Estimates for ideal, clean interfaces

hexagonal NbN(10-12) on TaN(11-20) (P-62m)
functional: estimated r²SCAN+rVV10
work of separation W_sep: 3.96 J/m2

orthorhombic SrNbO3(100) on cubic ScAl3(110)
functional: estimated r²SCAN+rVV10
work of separation W_sep: 2.08 J/m2

tetragonal YB4(100) on cubic Mg2Sn(111)
functional: estimated r²SCAN+rVV10
remark: this method failed a lab check: work of separation
work of separation W_sep: 1.64 J/m2

tetragonal CoPt(100) on hexagonal La(0001)
functional: estimated r²SCAN+rVV10
work of separation W_sep: 4.21 J/m2

Os(0001)/V2C(111) (ζ-Fe2N structure)
functional: estimated r²SCAN+rVV10
remark: this method has passed no lab check, and failed one on pairs that react
work of separation W_sep: 4.76 J/m2

Zn(0001)/Ni2Si(100) (Co2Si structure)
functional: estimated r²SCAN+rVV10
remark: this method has passed no lab check, and failed one on pairs that react
work of separation W_sep: 2.59 J/m2

cubic K2PtCl6(111) on tetragonal LaOF(101)
functional: estimated r²SCAN+rVV10
work of separation W_sep: 0.6 J/m2

hexagonal La(0001) on rhombohedral ZrCl2(0001)
functional: estimated r²SCAN+rVV10
remark: this method failed a lab check: work of separation
work of separation W_sep: 0.38 J/m2